Learned estimates of DFT results

We ran ML-HSE06 on the point defect Li_{Be} in BeCN2 in I-42d (remark: further charges may be stable) and found that its acceptor level (0/1−) above Ev is 0.69 eV.

We ran ML-r2SCAN on CeFe2Te4O12 in P1 and found that its electron band mass is 25.0 mₑ.

When gold(111)/B-terminated aluminum diboride (10−14) is calculated with ML-r2SCAN+rVV10 (remark: this method failed a lab check), the separation work is 2.41 J/m^2.

We ran ML-r2SCAN+rVV10 with HSE06 band edges on the point defect Li_{Mg} in Zn2MgTe3 in Cc (under the most favorable growth conditions for the defect) (remark: further charges may be stable) and found that its formation energy with the Fermi level at midgap is -0.12 eV.

We ran ML-r2SCAN and r2SCAN+rVV10 on LiTaO(SO3)2 in Pmmn and found that its static dielectric constant is 11.2.

When the (001) surface of Cr5FeIr6 in Immm is calculated with ML-RPBE, the O adsorption energy (RPBE) is -0.45 eV.

When Ba3Sb2 in F-43m is calculated with ML-r2SCAN, the hole mass is 2.41 mₑ.

We ran ML-r2SCAN+rVV10 on melt-quenched amorphous Si0.18Sb0.17Se0.65 (remark: a learned potential made the glass) and found that its Young's modulus of elasticity is 14.8 GPa.